According to ML-r2SCAN, RuAsAu(100) surface [P213] has a H adsorption energy (r2SCAN) of -0.25 eV.
At the ML-r2SCAN+rVV10 with HSE06 band edges level, rhombohedral KLaTe2 (10-11) grown on tetragonal AgAlSe2 (101) shows a VBO (KLaTe2 relative to AgAlSe2) of 0.49 eV.
According to ML-r2SCAN+rVV10 with HSE06 band edges, Fm-3m NaF(100) on R-3m KHoS2(0001) (remark: 4f levels left out) has a VBO (NaF relative to KHoS2) of -5.21 eV.
According to ML-r2SCAN, Na13Pb2 [P-1] has a G of 5.1 GPa.
According to ML-HSE06, Ge on Sn's site in Cd5Cu4Sn3Ge8Se20 [Cm] (remark: further charges may be stable) has a charge-state transition level (-1/0) referenced to the VBM of 1.11 eV.
According to ML-r2SCAN, KCu2H3As2O8F2(001) surface [C2/m] has an ionization potential of 6.30 eV.
According to ML-r2SCAN+U, NaMnHgF6 [P-31c] has a predicted bandgap energy of 1.07 eV.
According to ML-HSE06 + SOC, a MgSe0.875Te0.125/InAs heterostructure on a (001) In0.0625Al0.8125Ga0.125As0.9375Sb0.0625 substrate (remark: this method failed a lab check) has a CBO (InAs relative to MgSe0.875Te0.125) of -1.11 eV.
According to ML-r2SCAN, Sc15Zn3Fe5Ni2 [C2/m] has an ω_p of 1.61 eV.
According to ML-r2SCAN+rVV10 with HSE06 band edges, the Ru (10-10)–ML α-In2Se3 (tetrahedral In down) interface (remark: this method failed a lab check) has a Φ_Bn of 0.24 eV.
At the ML-r2SCAN level, NbNi2(210) surface [Fd-3m] shows a γ_surf of 2.68 J/m^2.
According to ML-r2SCAN, LaY2Ge6(112) surface [I41/amd] has a WF of 3.87 eV.
According to ML-r2SCAN+rVV10, amorphous Te69Si22Ge9 oxide (remark: a learned potential made the glass) has a gravimetric density of 4.88 g/cm3.
According to ML-r2SCAN+rVV10, F-43m CuBr(110) on P-3m1 CaZn2P2(10-11) (remark: this method failed a lab check) has a work of interfacial separation of 0.54 J/m^2.
At the ML-r2SCAN level, amorphous Hf68Zr24Nb8 oxynitride with 92% N (remark: a learned potential made the glass) shows an ε(0) of 27.9.
According to an ML model of a dielectric-dependent hybrid + SOC, a Sr0.5Pb0.5TiO3/KNbO3 heterostructure on a (001) Sr0.5Pb0.5TiO3 substrate (remark: this method failed a lab check) has a VBO (Sr0.5Pb0.5TiO3 relative to KNbO3) of 1.05 eV.